According to ML-r2SCAN on a learned potential's paths, tantalum vacancy migration in Ta3B2 (P4/mbm, No. 127) (path: the easiest) has a migration barrier of 3.8 eV. At the ML-r2SCAN with HSE06 band edges level, v(Ca) in Ca4Zr6GeN12 (C2/m, No. 12) (defect formation energy minimized over growth conditions) (remark: further charges may be stable) shows a formation energy with Fermi level in mid gap of 3.1 eV. According to ML-r2SCAN, quasi-harmonic to first order, W3AsSe3 (Pm-3m, No. 221) has a mean linear thermal expansion at 300 K by r2SCAN of 8 10⁻⁶/K. According to ML-r2SCAN+rVV10, Fm-3m NaCl(100) on P42/mnm GeO2(100), fit 3 (remark: this method failed a lab check) has a work of separation of 0.2 J/m². According to ML-r2SCAN+rVV10, Sm2Au2Cd (P4/mbm) (remark: 4f levels left out) has a predicted band gap of 0.0 eV. At the ML-r2SCAN+U level, NiV2O6 (Pbcn, No. 60) (300 K) shows an isotopically pure lattice thermal conductivity of 6 W/(m K). At the ML-r2SCAN+rVV10 level, the (102) surface of CsZn2GeP3 (P21/c) (from the bulk band edges) shows an ionization potential of 3.8 eV. According to ML-r²SCAN, Ni7Sb3 (C2/m, No. 12) has an energy of formation of -0.1 eV per atom. At the ML-r²SCAN level, SrMg11Al (C2/m, No. 12) shows a bulk modulus of 38 GPa. According to ML-r²SCAN, Si2OS3 (C2, No. 5) has a hole mass of 1.9 m_e. According to ML-r2SCAN+rVV10 with HSE06 band edges, monolayer InSe on Cd(10-10) (remark: this method failed a lab check) has an electron barrier of 0.1 eV. At the ML-HSE06 level, F(Se) in Cu2TiSe3 (C2/m, No. 12) (remark: further charges may be stable) shows a transition level above valence band (+1/0) of 0.6 eV.